Calculated results with some random noise added

At the approximate HSE06 level, interstitial O next to interstitial O in hexagonal La2O3 in P-3m1 (remark: the host may rearrange around O_i(+2)) shows a binding energy (attraction positive) for O_i(0) + O_i(+2) → O_i–O_i(+2) of -0.17 eV.
According to approximate HSE06, P on the C site paired with the Si vacancy in 4H-SiC (remark: P_C–v_Si(0) can rearrange into a lower defect; P_C–v_Si can rearrange into a lower defect; v_Si can rearrange into a lower defect) has a binding energy (positive if they attract) (Fermi level at the valence band's top) of 1.4 eV.
According to approximate HSE06, a complex of a Ca atom occupying a Hf site and an O vacancy in baddeleyite-type HfO2 (remark: the host may rearrange around Ca_Hf–v_O(+2); a lower state of Ca_Hf–v_O(+2) may be missing; the host may rearrange around Ca_Hf(0)) has a binding energy (positive if they attract) (Fermi level at the host's own trapped hole's level) of 0.94 eV.
At the approximate HSE06 level, a H atom at an interstitial site beside Si substituting for Al in θ-Al2O3 in C2/m shows a neutral complex dissociation energy of 3.86 eV.
At the approximate HSE06 level, H at an interstitial site and a single S atom replacing O on neighbouring sites in α-quartz SiO2 in P3221 shows a charge-conserving binding energy for S_O(0) + H_i(-1) → S_O–H_i(-1) of 0.82 eV.
At the approximate HSE06 level, a single O vacancy in the first coordination shell of a vacant O site in rutile TiO2 (remark: sensitive to the host's soft mode) shows a binding energy for all-neutral constituents of 0.34 eV.
According to approximate HSE06, Si occupying one Y site and F occupying one O site side by side in cubic Y2O3 in Ia-3 has a complex binding energy for total charge +3 of 0.15 eV.
According to approximate HSE06, the In_Zn-V_Se complex in zinc-blende ZnSe has a binding energy of the neutral pair of 1.41 eV.
According to approximate HSE06, the N_O-V_O pair in InGaZnO4 in P2/m (an ordered alloy) has a binding energy in the neutral charge state of 0.86 eV.
At the approximate HSE06 level, the B_Ga-Zn_Ga pair in cubic GaAs shows a binding energy (positive if they attract) (B_Ga(0) + Zn_Ga(-1) → B_Ga–Zn_Ga(-1)) of 0.03 eV.
According to approximate HSE06, the nearest-neighbour pair of one B atom in place of a host Ge atom and one B atom in place of a host Ge atom in diamond-cubic Ge in Fd-3m has an equilibrium binding energy at the valence band's top of -1.02 eV.
According to approximate HSE06, Mg substituting for Al and a single Li atom replacing Al on neighbouring sites in wurtzite AlN in P63mc has a charge-conserving binding energy for Li_Al(-2) + Mg_Al(-1) → Li_Al–Mg_Al(-3) of -1.56 eV.
At the approximate HSE06 level, a complex of Ga at an In site and a F interstitial in bixbyite In2O3 in Ia-3 (remark: Ga_In–F_i can rearrange into a lower defect; F_i can rearrange into a lower defect) shows an energy released by the reaction Ga_In(0) + F_i(0) → Ga_In–F_i(0) of 0.33 eV.
At the approximate HSE06 level, the nearest-neighbour pair of the P_N substitutional defect and the N_i defect in wurtzite GaN (remark: P_N–N_i(+5) has rearranged away from the named sites; P_N–N_i(+5) may not be converged; the host may rearrange around P_N–N_i(+5)) shows a binding energy of the complex formed via P_N(+1) + N_i(+3) + h⁺ → P_N–N_i(+5) of 3.24 eV.
According to approximate HSE06, Ge on Si's site next to Ti on Si's site in β-Si3N4 (remark: Ge_Si–Ti_Si(-3) has rearranged away from the named sites; some electrons of Ge_Si–Ti_Si(-3) may be the host's own) has an energy lowering upon pairing, Ge_Si(-2) + Ti_Si(-1) → Ge_Si–Ti_Si(-3) of -0.61 eV.
At the approximate HSE06 level, a nearest-neighbor pair of Y replacing a Zr atom and Nb substituting for Zr in monoclinic ZrO2 shows a binding energy for Nb_Zr(+1) + Y_Zr(0) → Nb_Zr–Y_Zr(+1) of 0.03 eV.
At the approximate HSE06 level, Be at a site normally held by Ga and S at a site normally held by O on neighbouring sites in β-Ga2O3 (remark: S_O(+4) may not be converged; the host may rearrange around S_O(+4)) shows an energy lowering upon pairing, Be_Ga(-1) + S_O(+4) → Be_Ga–S_O(+3) of 2.66 eV.
According to approximate HSE06, the nearest-neighbour configuration of S occupying one As site and Be at a site normally held by Ga in CuAu-type InGaAs2 (an ordered alloy) has a fixed-charge binding energy (q = 0) of 0.56 eV.
According to approximate HSE06, the nearest-neighbour configuration of the As-on-Te substitution and the V_Te defect in zinc-blende CdTe (remark: the host may rearrange around As_Te(+1)) has a binding energy for E_F pinned at the valence band's top of 0.15 eV.
According to approximate HSE06, the S_Si substitutional defect as a nearest neighbour of substitutional S on the Si site in silicon has an energy gain upon S_Si(+1) + S_Si(+1) → S_Si–S_Si(+2) of 2.78 eV.
At the approximate HSE06 level, the Be-on-Al substitution next to the Be-on-Al substitution in zinc-blende AlAs shows a binding energy (positive if they attract) (Fermi level at mid-gap) of -0.18 eV.
According to approximate HSE06, Si on Hf's site next to a vacancy of Hf in HfZrO4 in Pc (an ordered alloy) (remark: Si_Hf–v_Hf(-4) may not be converged; v_Hf can rearrange into a lower defect) has a fixed-charge binding energy for Si_Hf(0) + v_Hf(-4) → Si_Hf–v_Hf(-4) of 1.5 eV.
According to approximate HSE06, the first-neighbour pair formed by Hf at a site normally held by Ge and a single N atom replacing O in α-quartz GeO2 in P3121 has a neutral complex dissociation energy of -0.93 eV.
At the approximate HSE06 level, the C_Si-P_Si complex in SiGe, ordered as zinc blende (the real alloy is random) (remark: C_Si–P_Si(+1) can rearrange into a lower defect; C_Si(0) can rearrange into a lower defect; P_Si(+1) can rearrange into a lower defect) shows a neutral binding energy of -0.01 eV.
According to approximate HSE06, the nearest-neighbour pair of Al substituting for Zn and Mg substituting for Zn in wurtzite ZnO has a binding energy (positive if they attract) (between neutral defects) of -0.04 eV.
According to approximate HSE06, a complex of a vacancy on the N sublattice and the Al-on-B substitution at nearest-neighbour separation in h-BN has a binding energy for E_F pinned at the valence band's top of 2.46 eV.
At the approximate HSE06 level, a complex of F substituting for O and a missing O atom in tetragonal rutile SnO2 shows a neutral complex dissociation energy of 0.12 eV.
According to approximate HSE06, the Ge_C-S_C complex in diamond (C) has a binding energy (attraction positive) for Ge_C(0) + S_C(+2) → Ge_C–S_C(+2) of -1.25 eV.
According to approximate HSE06, Al on Si's site next to Ti on Hf's site in hafnon, HfSiO4 has an equilibrium binding energy at mid-gap of 0.39 eV.
At the approximate HSE06 level, lithium substituting for magnesium paired with a nitrogen atom occupying an oxygen site in MgO in Fm-3m shows a Fermi-level-dependent binding energy at mid-gap of -0.61 eV.